Surrogate-model predictions

B1 MgO(100)/trigonal Li2CeP2(0001) was studied in ML-predicted r2SCAN+rVV10, where its work of separation per unit area equals 0.53 J/m^2. Within ML-predicted r2SCAN+rVV10, tetragonal Ta4N5(001)/monoclinic TaAs2(20-1) is found to have a work of separation per unit area of 1.72 J/m^2. the Cu(001)–HfC(001) interface was studied in ML-predicted r2SCAN+rVV10 (remark: this method has passed no lab check, and failed one on pairs that react), where its interface separation energy equals 2.49 J/m^2. Within ML-predicted r2SCAN+rVV10, hexagonal WN(0001)/orthorhombic AlInN2(010) [wurtzite (10-10)] (remark: this method failed a lab check: work of separation) is found to have a work of separation per unit area of 3.94 J/m^2. Fm-3m Co2FeGa(111) on P63/mmc Ti3AlC2(0001) was studied in ML-predicted r2SCAN+rVV10, where its work of separation per unit area equals 4.95 J/m^2. the Pb(111)–AlN(11−20) interface was studied in ML-predicted r2SCAN+rVV10 (remark: this method failed its lab check), where its interface separation energy equals 0.68 J/m^2. hexagonal PbI2(0001) [4H polytype]/tetragonal Tb2O2Te(101) was studied in ML-predicted r2SCAN+rVV10, where its work of separation per unit area equals 0.34 J/m^2. Within ML-predicted r2SCAN+rVV10, hexagonal TaB2(10-12)/TiSi2(111) (Fddd) is found to have a work of separation per unit area of 3.11 J/m^2. Within ML-predicted r2SCAN+rVV10, P21/m Ir4Si5(100) on P6/mmm YGa2(10-11) is found to have a work of separation per unit area of 2.32 J/m^2. hexagonal PtSn(10-10)/cubic Ir(100) was studied in ML-predicted r2SCAN+rVV10, where its work of separation per unit area equals 3.34 J/m^2. Pm-3n V3Si(100) on R-3m TlErS2(0001) was studied in ML-predicted r2SCAN+rVV10 (remark: this method failed a lab check: work of separation), where its work of separation per unit area equals 1.17 J/m^2. Within ML-predicted r2SCAN+rVV10, Fm-3m BaF2(111) on I4/mmm K2UO4(001) is found to have a work of separation per unit area of 0.26 J/m^2. Within ML-predicted r2SCAN+rVV10, cubic NiMnSb(111)/β-ThCl4(101) (remark: this method failed a lab check: work of separation) is found to have a work of separation per unit area of 0.74 J/m^2. Within ML-predicted r2SCAN+rVV10, the Cr(110)–TaSi2(11−21) interface (remark: this method has passed no lab check, and failed one on pairs that react) is found to have an interface separation energy of 4.24 J/m^2. orthorhombic Mo2C(010)/tetragonal Y2BiO2(001) was studied in ML-predicted r2SCAN+rVV10, where its work of separation per unit area equals 2.72 J/m^2. P63/mmc Nb2GaC(10-10) on Immm Nb3B4(001) was studied in ML-predicted r2SCAN+rVV10, where its work of separation per unit area equals 4.16 J/m^2. P4/nmm SrHBr(001) on P4/nmm LaCuOSe(100) was studied in ML-predicted r2SCAN+rVV10, where its work of separation per unit area equals 0.4 J/m^2. Within ML-predicted r2SCAN+rVV10, orthorhombic YCuS2(100)/hexagonal InN(11-20) is found to have a work of separation per unit area of 1.05 J/m^2. Pbam Ru5Si3(100) on R-3m RbTmO2(10-14) was studied in ML-predicted r2SCAN+rVV10 (remark: this method failed a lab check: work of separation), where its work of separation per unit area equals 1.55 J/m^2. Within ML-predicted r2SCAN+rVV10, t-ZrO2(001)/tetragonal PbClF(001) is found to have a work of separation per unit area of 0.34 J/m^2. rhombohedral PtTe(0001)/orthorhombic MgTi2O5(001) was studied in ML-predicted r2SCAN+rVV10 (remark: this method failed a lab check: work of separation), where its work of separation per unit area equals 0.48 J/m^2. Within ML-predicted r2SCAN+rVV10, the AgMg(110)–ZnF2(100) interface (remark: this method has passed no lab check, and failed one on pairs that react) is found to have an interface separation energy of 1.13 J/m^2. orthorhombic MoP2(111)/face-centered cubic Al(111) was studied in ML-predicted r2SCAN+rVV10, where its work of separation per unit area equals 2.08 J/m^2. Within ML-predicted r2SCAN+rVV10, tetragonal Co2B(211)/cubic HfN(100) is found to have a work of separation per unit area of 3.5 J/m^2. rhombohedral Y2C(0001)/B3 AlSb(110) was studied in ML-predicted r2SCAN+rVV10 (remark: this method failed a lab check: work of separation), where its work of separation per unit area equals 1.9 J/m^2. Within ML-predicted r2SCAN+rVV10, Pm-3m VTc(110) on Cmcm ScSi(001) is found to have a work of separation per unit area of 3.6 J/m^2. anti-ThCr2Si2-type La2BiO2(101)/cubic GeTe(111) was studied in ML-predicted r2SCAN+rVV10 (remark: this method failed a lab check: work of separation), where its work of separation per unit area equals 1.11 J/m^2. Within ML-predicted r2SCAN+rVV10, the Cu(001)–rutile-type TiO2(100) interface (remark: this method failed a lab check: a work of adhesion's change between two substrates) is found to have an interface separation energy of 0.92 J/m^2. rhombohedral B13C2(0001)/NaCl-type TbAs(100) was studied in ML-predicted r2SCAN+rVV10, where its work of separation per unit area equals 2.05 J/m^2. Within ML-predicted r2SCAN+rVV10, the Ba(110)–TaSi2(10−11) interface (remark: this method has passed no lab check, and failed one on pairs that react) is found to have an interface separation energy of 1.99 J/m^2. Pmmn TaNi3(001) on P63/mmc Li3As(10-10) was studied in ML-predicted r2SCAN+rVV10 (remark: this method failed a lab check: work of separation), where its work of separation per unit area equals 1.73 J/m^2. Within ML-predicted r2SCAN+rVV10, rhombohedral RbLaSe2(10-14)/rhombohedral GaBO3(10-11) is found to have a work of separation per unit area of 1.11 J/m^2.